Surrogate-model predictions

Crystal, Method, Remark, Result
La(111) bonded to B-terminated aluminium diboride-type ScB2(0001), estimated r2SCAN+rVV10, "this method has passed no lab check, and failed one on pairs that react", separation work 4.64 J/m2
ThGe(100) with a Ni3Ge(111) overlayer, estimated r2SCAN+rVV10, -, ideal work of separation (W_sep) 2.87 J/m2
TlInSe2(100) with a Cs2S3(110) overlayer, estimated r2SCAN+rVV10, -, ideal work of separation (W_sep) 0.34 J/m2
R32 Ni3S2(01-12) on Pm-3m ZrRu(111), estimated r2SCAN+rVV10, -, ideal work of separation (W_sep) 3.66 J/m2
CaZn2As2(0001) with an YB4(100) overlayer, estimated r2SCAN+rVV10, this method failed a lab check: work of separation, ideal work of separation (W_sep) 1.77 J/m2
P6/mmm YB2(10-11) on I41md NbAs(101), estimated r2SCAN+rVV10, -, ideal work of separation (W_sep) 2.23 J/m2
TbNiSb(100) with a PdSb2(100) overlayer, estimated r2SCAN+rVV10, this method failed a lab check: work of separation, ideal work of separation (W_sep) 1.81 J/m2
Ba3GeO(010) with a VTc(110) overlayer, estimated r2SCAN+rVV10, this method failed a lab check: work of separation, ideal work of separation (W_sep) 1.43 J/m2
Cu2ZnSnS4(100) with a ScAs(100) overlayer, estimated r2SCAN+rVV10, this method failed a lab check: work of separation, ideal work of separation (W_sep) 0.73 J/m2
Ba3P14(010) with a LaBi(100) overlayer, estimated r2SCAN+rVV10, this method failed a lab check: work of separation, ideal work of separation (W_sep) 0.54 J/m2
P4/mmm FeNi(001) on P63/mmc Tc(10-10), estimated r2SCAN+rVV10, -, ideal work of separation (W_sep) 4.87 J/m2
P-4m2 Si3Ge(110) [diamond structure (100)] on P4/nmm ThOS(001), estimated r2SCAN+rVV10, -, ideal work of separation (W_sep) 1.12 J/m2